Q: What does ML-HSE06 + SOC give for InAs/In0.625Al0.375As0.75Sb0.25 on GaSb(001) (remark: this method failed a lab check)?
A: The conduction-band offset (In0.625Al0.375As0.75Sb0.25 minus InAs) is 0.53 eV.

Q: What does ML-HSE06 + SOC give for the GaAs0.5Sb0.5–In0.4375Al0.0625Ga0.5As heterointerface, (001) orientation, at the in-plane lattice constant of GaAs (remark: this method failed a lab check)?
A: The conduction-band offset (In0.4375Al0.0625Ga0.5As minus GaAs0.5Sb0.5) is -0.45 eV.

Task: estimate the ML-HSE06 + SOC result for In0.9375Ga0.0625As0.3125P0.6875/AlAs on GaAs(001) (remark: this method failed a lab check).
Answer: conduction-band offset (AlAs minus In0.9375Ga0.0625As0.3125P0.6875) 0.45 eV

Task: estimate the ML-HSE06 + SOC result for the In0.375Al0.625As0.25Sb0.75–AlAs0.5Sb0.5 heterointerface, (001) orientation, at the in-plane lattice constant of InP (remark: this method failed a lab check).
Answer: conduction-band offset (AlAs0.5Sb0.5 minus In0.375Al0.625As0.25Sb0.75) -0.07 eV

Q: What does ML-HSE06 + SOC give for the AlAs0.4375Sb0.5625–In0.9375Ga0.0625As heterointerface, (001) orientation, at the in-plane lattice constant of InP (remark: this method failed a lab check)?
A: The conduction-band offset (In0.9375Ga0.0625As minus AlAs0.4375Sb0.5625) is -1.08 eV.

Task: estimate the ML-HSE06 + SOC result for the In0.0625Al0.9375As–Ge0.9375Sn0.0625 heterointerface, (110) orientation, at the in-plane lattice constant of GaAs (remark: this method failed a lab check).
Answer: conduction-band offset (Ge0.9375Sn0.0625 minus In0.0625Al0.9375As) -0.12 eV

Task: estimate the ML-HSE06 + SOC result for the InP–Zn0.8125Mg0.1875S0.25Se0.75 heterointerface, (001) orientation, at the in-plane lattice constant of InP (remark: this method failed a lab check).
Answer: conduction-band offset (Zn0.8125Mg0.1875S0.25Se0.75 minus InP) 0.38 eV

Task: estimate the ML-HSE06 + SOC result for the CdS0.1875Te0.8125–CdSe0.0625Te0.9375 heterointerface, (001) orientation, at the in-plane lattice constant of MgSe0.3125Te0.6875 (remark: this method failed a lab check).
Answer: conduction-band offset (CdSe0.0625Te0.9375 minus CdS0.1875Te0.8125) 0.16 eV

Q: What does ML-HSE06 + SOC give for the GaAs0.0625P0.9375–Al0.375Ga0.625P heterointerface, (001) orientation, at the in-plane lattice constant of In0.0625Ga0.9375P (remark: this method failed a lab check)?
A: The conduction-band offset (Al0.375Ga0.625P minus GaAs0.0625P0.9375) is -0.21 eV.

Q: What does ML-HSE06 + SOC give for the In0.5Ga0.5Sb–In0.5625Al0.375Ga0.0625Sb heterointerface, (001) orientation, at the in-plane lattice constant of GaSb (remark: this method failed a lab check)?
A: The conduction-band offset (In0.5625Al0.375Ga0.0625Sb minus In0.5Ga0.5Sb) is 0.37 eV.

Q: What does ML-HSE06 + SOC give for the Zn0.75Cd0.25Te–MgSe0.125Te0.875 heterointerface, (001) orientation, at the in-plane lattice constant of Hg0.6875Cd0.3125Se (remark: this method failed a lab check)?
A: The conduction-band offset (MgSe0.125Te0.875 minus Zn0.75Cd0.25Te) is 0.40 eV.

Task: estimate the ML-HSE06 + SOC result for the MgS0.5625Se0.4375–In0.25Ga0.75As0.75Sb0.25 heterointerface, (001) orientation, at the in-plane lattice constant of InP (remark: this method failed a lab check).
Answer: conduction-band offset (In0.25Ga0.75As0.75Sb0.25 minus MgS0.5625Se0.4375) -0.91 eV

Task: estimate the ML-HSE06 + SOC result for the Al0.6875Ga0.3125As0.5625P0.4375–Al0.3125Ga0.6875As0.25P0.75 heterointerface, (001) orientation, at the in-plane lattice constant of In0.125Al0.8125Ga0.0625As0.0625P0.9375 (remark: this method failed a lab check).
Answer: conduction-band offset (Al0.3125Ga0.6875As0.25P0.75 minus Al0.6875Ga0.3125As0.5625P0.4375) 0.13 eV

Task: estimate the ML-HSE06 + SOC result for In0.6875Ga0.3125As/GaAs0.3125P0.6875 on GaAs(001) (remark: this method failed a lab check).
Answer: conduction-band offset (GaAs0.3125P0.6875 minus In0.6875Ga0.3125As) 0.70 eV

Task: estimate the ML-HSE06 + SOC result for GaAs/GaP on In0.125Ga0.875As(001) (remark: this method failed a lab check).
Answer: conduction-band offset (GaP minus GaAs) 0.03 eV

Task: estimate the ML-HSE06 + SOC result for Zn0.3125Cd0.6875Te/MgTe on CdTe(110) (remark: this method failed a lab check).
Answer: conduction-band offset (MgTe minus Zn0.3125Cd0.6875Te) 0.93 eV

Task: estimate the ML-HSE06 + SOC result for the InAs0.0625P0.9375–Al0.1875Ga0.8125As0.75P0.25 heterointerface, (110) orientation, at the in-plane lattice constant of GaAs (remark: this method failed a lab check).
Answer: conduction-band offset (Al0.1875Ga0.8125As0.75P0.25 minus InAs0.0625P0.9375) 0.37 eV

Q: What does ML-HSE06 + SOC give for the In0.6875Ga0.3125As–AlAs heterointerface, (110) orientation, at the in-plane lattice constant of GaAs (remark: this method failed a lab check)?
A: The conduction-band offset (AlAs minus In0.6875Ga0.3125As) is 0.56 eV.

Q: What does ML-HSE06 + SOC give for the Ge–Ge heterointerface, (001) orientation, at the in-plane lattice constant of Si0.5Ge0.5 (remark: this method failed a lab check)?
A: The conduction-band offset (second layer minus the first layer) is 0.00 eV.

Q: What does ML-HSE06 + SOC give for the Al0.1875Ga0.8125As0.75P0.25–Al0.9375Ga0.0625As0.9375P0.0625 heterointerface, (001) orientation, at the in-plane lattice constant of InP (remark: this method failed a lab check)?
A: The conduction-band offset (Al0.9375Ga0.0625As0.9375P0.0625 minus Al0.1875Ga0.8125As0.75P0.25) is 0.10 eV.

Q: What does ML-HSE06 + SOC give for the ZnS0.4375Te0.5625–In0.9375Al0.0625As heterointerface, (001) orientation, at the in-plane lattice constant of InAs (remark: this method failed a lab check)?
A: The conduction-band offset (In0.9375Al0.0625As minus ZnS0.4375Te0.5625) is -0.99 eV.

Task: estimate the ML-HSE06 + SOC result for the GaAs–In0.5625Al0.4375P heterointerface, (110) orientation, at the in-plane lattice constant of Ge (remark: this method failed a lab check).
Answer: conduction-band offset (In0.5625Al0.4375P minus GaAs) 0.12 eV

Task: estimate the ML-HSE06 + SOC result for the In0.5Ga0.5As0.8125P0.1875–In0.1875Ga0.8125Sb heterointerface, (110) orientation, at the in-plane lattice constant of In0.375Ga0.625Sb (remark: this method failed a lab check).
Answer: conduction-band offset (In0.1875Ga0.8125Sb minus In0.5Ga0.5As0.8125P0.1875) 0.86 eV

Task: estimate the ML-HSE06 + SOC result for the Si0.125Ge0.875–Si0.9375Sn0.0625 heterointerface, (001) orientation, at the in-plane lattice constant of GaAs (remark: this method failed a lab check).
Answer: conduction-band offset (Si0.9375Sn0.0625 minus Si0.125Ge0.875) -0.60 eV

Q: What does ML-HSE06 + SOC give for the CdS0.25Se0.4375Te0.3125–GaAs0.5Sb0.5 heterointerface, (001) orientation, at the in-plane lattice constant of GaSb (remark: this method failed a lab check)?
A: The conduction-band offset (GaAs0.5Sb0.5 minus CdS0.25Se0.4375Te0.3125) is 0.08 eV.

Task: estimate the ML-HSE06 + SOC result for the In0.125Al0.875P–GaAs0.3125P0.6875 heterointerface, (001) orientation, at the in-plane lattice constant of GaP0.9375Sb0.0625 (remark: this method failed a lab check).
Answer: conduction-band offset (GaAs0.3125P0.6875 minus In0.125Al0.875P) 0.55 eV

Task: estimate the ML-HSE06 + SOC result for GaAs0.875Sb0.125/Al0.0625Ga0.9375As0.875Sb0.125 on GaAs(001) (remark: this method failed a lab check).
Answer: conduction-band offset (Al0.0625Ga0.9375As0.875Sb0.125 minus GaAs0.875Sb0.125) 0.06 eV

Task: estimate the ML-HSE06 + SOC result for the Al0.125Ga0.875As0.5625Sb0.4375–Al0.4375Ga0.5625Sb heterointerface, (001) orientation, at the in-plane lattice constant of AlAs0.625Sb0.375 (remark: this method failed a lab check).
Answer: conduction-band offset (Al0.4375Ga0.5625Sb minus Al0.125Ga0.875As0.5625Sb0.4375) 0.29 eV

Q: What does ML-HSE06 + SOC give for the AlP0.125Sb0.875–In0.25Al0.75As heterointerface, (110) orientation, at the in-plane lattice constant of InP (remark: this method failed a lab check)?
A: The conduction-band offset (In0.25Al0.75As minus AlP0.125Sb0.875) is 0.04 eV.

Task: estimate the ML-HSE06 + SOC result for the AlAs0.375P0.625–Zn0.6875Mg0.3125S0.875Se0.125 heterointerface, (001) orientation, at the in-plane lattice constant of In0.1875Al0.8125P (remark: this method failed a lab check).
Answer: conduction-band offset (Zn0.6875Mg0.3125S0.875Se0.125 minus AlAs0.375P0.625) 0.28 eV

Q: What does ML-HSE06 + SOC give for the GaAs0.3125Sb0.6875–In0.625Ga0.375As0.5P0.5 heterointerface, (001) orientation, at the in-plane lattice constant of AlAs (remark: this method failed a lab check)?
A: The conduction-band offset (In0.625Ga0.375As0.5P0.5 minus GaAs0.3125Sb0.6875) is -0.41 eV.

Q: What does ML-HSE06 + SOC give for In0.6875Ga0.3125As/AlAs0.125Sb0.875 on InP(001) (remark: this method failed a lab check)?
A: The conduction-band offset (AlAs0.125Sb0.875 minus In0.6875Ga0.3125As) is 0.99 eV.